Neither calculated nor measured, every value below is a machine-learned model's estimate of what the named method would find. Some random noise has been added.

The ML-r2SCAN number for the film-substrate work of separation (including relaxation, with the impurity remaining on the surface where it is more stable) of La$_2$O$_3$(0001) (A-type sesquioxide structure) coated with Ir(111), with O at 11.2 atoms per nm² at the boundary (remark: not checked against measurements) is 0.9 J/m².
For the relaxed work of separation of Cu(111)/B-ended TaB$_2$(0001) (aluminium diboride structure) with B at a dose of 8.1e14 cm^-2 between film and substrate (remark: this method has passed no lab check, and failed one on pairs that react), ML-r²SCAN+rVV10 yields 2.1 J/m².
Question: For Pb(001) on WSi$_2$(110) (molybdenum disilicide structure) with an amount of Cl equivalent to 1.33 ML trapped beneath the film (remark: not checked against measurements), what is the relaxed separation energy per unit area in ML-r2SCAN? Answer: about 0.87 J/m².
At the ML-r2SCAN level, the relaxed separation energy per unit area for a layer of Ni(111) on a substrate of SnO$_2$(110) (rutile structure) with 7.0e14 atoms/cm² of N sandwiched between them (remark: not checked against measurements) is about 1.2 J/m².
For the relaxed work of separation (impurity left on the energetically preferred surface) for Pb(111) on Hf-ended HfB$_2$(0001) (aluminium diboride structure) with C impurities at 6.5e14 cm⁻² where the two meet (remark: this method has passed no lab check, and failed one on pairs that react), the ML-r²SCAN+rVV10 value is 1.58 J/m².
The value we adopt for the ML-r2SCAN relaxed work of separation of TiC(110) (rock salt structure) covered first with a sheet density of 6.9e14 F atoms per cm² and then with W(110) (remark: not checked against measurements) is 1.2 J/m².
The ML-r²SCAN+rVV10 data give the interfacial work of separation for the interface between Ag(001) and V-ended SrVO$_3$(001) (cubic perovskite structure) containing Cl at 11.0 atoms per nm² (remark: this method has passed no lab check, and failed one on pairs that react) as 1.36 J/m².
This section concerns the Cu(001)/SnO(001) (litharge structure) boundary decorated with N at 0.78 monolayer coverage (remark: this method failed a lab check: a work of adhesion's change between two substrates), whose work of separation in ML-r²SCAN+rVV10 is about 0.24 J/m².
ML-r2SCAN | Cu(001) in contact with TaN(001) (rock salt structure) across an interface containing a sheet density of 1.2e15 C atoms per cm² (remark: not checked against measurements) | relaxed work of separation (impurity left on the energetically preferred surface) | 1.78 J/m²
Within the ML-r²SCAN+rVV10 approximation, the interfacial work of separation (both surfaces relaxed, impurity retained by the one that binds it more strongly) for the Ni(001)/In$_2$O$_3$(110) (bixbyite structure) boundary decorated with S at a dose of 6.9e14 cm^-2 (remark: this method failed a lab check: a work of adhesion's change between two substrates) takes the value 0.61 J/m².
